Properties predicted by machine learning for possibly hypothetical materials (not first-principles results)

With ML-DFT-r2SCAN, we obtain for amorphous Ti-doped SiO2 (23 cation % Ti) (remark: a learned potential made the glass) an E_form of -2.94 eV/atom.

Calculations on the interface between NiSb and O-terminated diamond(111) with ML-r²SCAN with HSE06 band edges (remark: this method failed a lab check) yield an Ec − EF at the interface of 4.02 eV.

Calculations on Li4NaCl5 [P3m1] with ML-DFT-r2SCAN yield an effective hole mass of 3.4 m_e.

Calculations on a Sb-on-Te antisite (SbTe) in MgAlSb4Te [#2] with ML-DD-RSH-CAM (remark: further charges may be stable) yield a transition level ε(0/+) measured from the VBM of 0.15 eV.